| Formula | Symmetry | Case | Method | Remark | Result |
|---|---|---|---|---|---|
| Ca2MgAs2 | Cmc2_1, No. 36 | Se substitutional on As (Se(As)) | ML-HSE06 hybrid DFT | further charges may be stable | acceptor level (1-/0) above Ev 2.05 eV |
| C19H17NS2 | Fm-3m, No. 225 | - | ML-r2SCAN+rVV10 | - | CBM effective mass 4.6 m_e |
| OsRuFe2C | P4/mmm | - | ML-r2SCAN meta-GGA | - | compression modulus 256 GPa |
| Bi | R-3m, No. 166 | isolated Pd impurity | ML-r2SCAN+rVV10 | - | dissolution energy from the elemental solute 0.66 eV |
| amorphous Al62Ga38 oxide | - | - | ML-r2SCAN meta-GGA | a learned potential made the glass | estimated energy gap including band tails 3.62 eV |
| CoPt on top of AlGaN2(0001) | - | - | ML-r2SCAN with HSE06 band edges | this method failed a lab check | φBn 2.33 eV |
| interface of PbSnO3 with CaSnO3 on a (001) KTa0.25Nb0.75O3 substrate | - | - | an ML model of a dielectric-dependent hybrid+SOC | this method failed a lab check | CBO (second layer − the first layer) 0.44 eV |
| Ti2CCl2/1L-PdSe2 | - | - | ML-r2SCAN+rVV10 | - | unrelaxed separation energy per unit area 0.22 J m-2 |
| Mg2GaSbN4 | Pmn2_1, No. 31 | Sn substitutional on Ga (Sn(Ga)) | an ML model of the study of a defect (r2SCAN, against HSE06's band edges) | further charges may be stable | formation energy of the defect with the Fermi level at mid-gap, under growth conditions that favour it 0.21 eV |
| F-43m GaAs(110) on F-43m AlSb(110) | - | - | ML-r2SCAN+rVV10 | this method failed a lab check | W_sep 0.91 J m-2 |
| TcHf2C3 | P6_3/mmc, No. 194 | - | ML-r2SCAN meta-GGA | - | compression modulus 282 GPa |
| TiVS3 | P2_1/m, No. 11 | - | ML-r2SCAN meta-GGA | - | shear modulus μ 49 GPa |
| amorphous Cu65Ni23Ta8Zr4 | - | - | ML-r2SCAN meta-GGA | a learned potential made the glass | formation energy 0.02 eV atom⁻¹ |
| Ta4Ga7Si4Bi3 | C2/m, No. 12 | - | ML-r2SCAN meta-GGA | - | Drude plasma frequency 3.07 eV |
| S0.57Ge0.25Sn0.11Sb0.07 glass | - | - | ML-r2SCAN+rVV10 | a learned potential made the glass | formation energy -0.27 eV atom⁻¹ |
| Ta7MoN8 | P-62m, No. 189 | - | ML-r2SCAN, quasi-harmonic to first order | - | average linear CTE at room temperature (r2SCAN) 4.7 ×10⁻⁶ K⁻¹ |